Estimates, from a fitted model

Columns: ML-estimated enthalpy of formation [eV atom⁻¹]; ML-estimated Debye temperature [kelvin]; ML-estimated volume per atom [Å³/atom]; ML-estimated room-temperature thermal conductivity [W/(m K)]
HoNi9B4 is -0.40 464 10.33 22.7
MnRe2Te8 is -0.14 157 27.9 1.40
Ga2.111Al2.111C is -0.11 437 14.99 25.8
I2TiGa is -0.75 166 29.2 1.48
ScGe3 is -0.48 370 18.03 30.8
orthorhombic Ru2N2O [No. 36] is -0.18 420 10.90 18.5
BiClSO3 is -1.27 223 17.35 1.12
Fe1.25Sn0.8Pb0.2 is -0.02 278 16.92 6.1
Ga1.9Al0.1O3 is -2.32 565 10.43 8.0
triclinic CaGe0.9Si0.1O3 [No. 2] is -2.73 463 13.74 3.04
Cu(VO2)2 is -2.15 494 10.44 3.59
TiCuO3 is -2.30 451 10.98 4.08
HN3 is 0.43 270 10.90 3.22
CeC (cerium monocarbide) is -0.47 286 18.91 10.6
MnAg2Sn is -0.05 176 18.02 27.2
AgPO2F2 is -2.11 227 13.88 0.92